formula	theory	remark	estimated band gap energy by the Tauc method [eV]
amorphous Si88B8Na4 oxide	ML-r2SCAN with HSE06's shift	a learned potential made the glass; this method failed a lab check	7.89
80.6HfO2–14.7TiO2–4.7Ta2O5 glass (mol%)	ML-r2SCAN with HSE06's shift	a learned potential made the glass; this method failed a lab check	4.39
68.7ZrO2–23.6HfO2–2.6La2O3–5.1TiO2 glass (mol%)	ML-r2SCAN with HSE06's shift	a learned potential made the glass; this method failed a lab check	4.76
74P2O5–26Al2O3 glass (mol%)	ML-r2SCAN with HSE06's shift	a learned potential made the glass; this method failed a lab check	7.51